Estimates for ideal, clean interfaces

* CuInS<sub>2</sub>(101) on InP(110): ML-r2SCAN+rVV10 work of separation 0.95 J/m²
* WC(10-11) on Ni<sub>2</sub>Si(001): ML-r2SCAN+rVV10 work of separation 4.96 J/m²
* Pm-3m NiAl(110) on Ia-3 Tm2O3(110): ML-r2SCAN+rVV10 (remark: this method failed a lab check: work of separation) work of separation 1.73 J/m²
* HoHg(110) on NaNO<sub>3</sub>(11-20): ML-r2SCAN+rVV10 (remark: this method failed a lab check: work of separation) work of separation 1.76 J/m²
* Pnma SrNbO3(100) on Fm-3m ScSe(100): ML-r2SCAN+rVV10 work of separation 1.01 J/m²
* Pt<sub>2</sub>Ge<sub>3</sub>(001) on Pt<sub>2</sub>Si(100): ML-r2SCAN+rVV10 work of separation 2.22 J/m²
* HfRu(100) on In<sub>4</sub>Sn<sub>3</sub>O<sub>12</sub>(01-1): ML-r2SCAN+rVV10 (remark: this method failed a lab check: work of separation) work of separation 4.31 J/m²
* CuAl<sub>2</sub>(211) on Ni(100): ML-r2SCAN+rVV10 work of separation 4.59 J/m²
* Hf(0001) on La2SiO5(−101) (X1 oxyorthosilicate structure): ML-r2SCAN+rVV10 (remark: this method failed a lab check: a work of adhesion's change between two substrates) work of separation 1.58 J/m²
* Ni<sub>2</sub>In<sub>3</sub>(10-10) on Fe<sub>3</sub>Si(111): ML-r2SCAN+rVV10 work of separation 3.5 J/m²
* P213 CoSi(100) on I-42d CdGeAs2(110): ML-r2SCAN+rVV10 (remark: this method failed a lab check: work of separation) work of separation 1.5 J/m²
* Co<sub>2</sub>FeGa(100) on Gd<sub>3</sub>BiO<sub>3</sub>(100): ML-r2SCAN+rVV10 (remark: this method failed a lab check: work of separation) work of separation 2.27 J/m²
* P4/mmm FePt(001) on P4/mmm NbIr(100): ML-r2SCAN+rVV10 work of separation 4.9 J/m²
* TiSi<sub>2</sub>(010) (Fddd) on tetragonal MoO<sub>2</sub>(101): ML-r2SCAN+rVV10 work of separation 2.37 J/m²
* TiH<sub>2</sub>(101) on Zr<sub>5</sub>Ge<sub>3</sub>(10-10): ML-r2SCAN+rVV10 work of separation 2.69 J/m²
* Bi<sub>2</sub>Te<sub>2</sub>S(0001) on SnO<sub>2</sub>(101): ML-r2SCAN+rVV10 work of separation 0.38 J/m²